Na3SbO (No. 36), F_i by an ML model of the study of a defect (r²SCAN+rVV10, against HSE06's band edges) (remark: further charges may be stable) -> defect formation energy for a midgap Fermi level, minimized over the allowed atomic chemical potentials 0.67 eV
Ag2CuAsO4 (No. 1), Pd_Ag by an ML model of the study of a defect (r²SCAN, against HSE06's band edges) (remark: further charges may be stable) -> defect formation energy for a midgap Fermi level, minimized over the allowed atomic chemical potentials 0.91 eV
BaGa2As2 (No. 14), Sn_As, under the most favorable growth conditions for the defect by ML-r²SCAN+rVV10 with HSE06 band edges (remark: further charges may be stable) -> defect formation energy with EF halfway between the VBM and CBM 0.67 eV
Cu3In2TlS6 (No. 5), F_S, under the most favorable growth conditions for the defect by ML-r²SCAN with HSE06 band edges (remark: further charges may be stable) -> defect formation energy with EF halfway between the VBM and CBM 0.78 eV
LiNbO3-type nickel(II) titanate, N_O, under the most favorable growth conditions for the defect by ML-r²SCAN with HSE06 band edges (remark: further charges may be stable) -> defect formation energy with EF halfway between the VBM and CBM 2.42 eV
Y2Hf2Nb2SiO14 (P21), Hf vacancy, in the growth that favours it most by ML-r²SCAN with HSE06 band edges (remark: further charges may be stable) -> defect formation energy with EF halfway between the VBM and CBM 4.04 eV
yttrium carbonate (Y2(CO3)3) (No. 199), Pm_Y, under the most favorable growth conditions for the defect by ML-r²SCAN with HSE06 band edges (remark: further charges may be stable) -> defect formation energy with EF halfway between the VBM and CBM 0.18 eV
Sm3AsS3 (No. 161), V_S, under the most favorable growth conditions for the defect by ML-r²SCAN+rVV10 with HSE06 band edges (remark: further charges may be stable) -> defect formation energy with EF halfway between the VBM and CBM 0.55 eV
SrY2S4 (No. 62), Zr_Y, under the most favorable growth conditions for the defect by ML-r²SCAN with HSE06 band edges (remark: further charges may be stable) -> defect formation energy with EF halfway between the VBM and CBM -0.58 eV
Mg2HgCdSe4 (No. 121), Mg_Cd, under the most favorable growth conditions for the defect by ML-r²SCAN+rVV10 with HSE06 band edges (remark: further charges may be stable) -> defect formation energy with EF halfway between the VBM and CBM -0.03 eV
Ca4P6O19 (P-1), Cl on O's site, in the growth that favours it most by ML-r²SCAN with HSE06 band edges (remark: further charges may be stable) -> defect formation energy with EF halfway between the VBM and CBM 1.72 eV
Zn3Se2S (Cc), F on Se's site, in the growth that favours it most by ML-r²SCAN with HSE06 band edges (remark: further charges may be stable) -> defect formation energy with EF halfway between the VBM and CBM 1.13 eV